Source of all values: a machine-learned model estimating the named method's output, not calculations or measurements. Some random noise has been added.

The ML-predicted r2SCAN result for the interfacial segregation energy (energy at the preferred interface site, taking the semiconductor interior as zero) of an interstitial Pt atom at the Ge(111) face beneath a layer of Gd5Si3 (remark: an idealized interface) is -3.7 eV.
For the bulk-to-interface transfer energy (dopant energy at the best interface site minus that in the semiconductor) for Zr at an interstitial site at the buried interface of W-covered Si(001) (remark: an idealized interface), the ML-predicted r2SCAN value is about -2.64 eV.
ML-predicted r2SCAN segregation energy (negative when the best interface site is more stable than a site inside the semiconductor) for one N atom in place of a host Si atom at the boundary between Si(111) and a film of Ir2Si (Co2Si type) (remark: an idealized interface): about -0.9 eV.
For one Cl atom in an interstitial position at the interface between Ir2Si and Ge(001) (remark: an idealized interface), the best-site segregation energy (interface minus semiconductor interior) expected from ML-predicted r2SCAN is -1.80 eV.
Q: What is the ML-predicted r2SCAN interfacial segregation energy for the Nb interstitial at the Sc/Si(001) interface (remark: an idealized interface)? A: -1.9 eV.
With ML-predicted r2SCAN, the best-site segregation energy (interface minus semiconductor interior) for an interface between Ta5Si3 and SiGe(001) containing substitutional Be (remark: an idealized interface) is -0.9 eV.
For the solute segregation energy (energy with the dopant at its preferred interface site less that with it in the semiconductor) of a single O interstitial at the plane of contact between Mo and Si(111) (remark: an idealized interface), ML-predicted r2SCAN yields -0.2 eV.
Q: What is the ML-predicted r2SCAN minimum segregation energy (interface minus semiconductor interior, at the most favourable site) for Zn on the Si sublattice at the junction of Gd and Si(001) (remark: an idealized interface)? A: -2.5 eV.
When As substituting for Si in the interfacial region of NbGe2 (CrSi2 type)/Si(111) (remark: an idealized interface) is treated with ML-predicted r2SCAN, the segregation energy (negative when the best interface site is more stable than a site inside the semiconductor) is about -1.1 eV.
Within ML-predicted r2SCAN, the segregation energy (best interface site versus semiconductor bulk, negative values favour pile-up) for TaPd2 on Ge(110) with the Sc_i defect at the interface (remark: an idealized interface) comes to -3.34 eV.
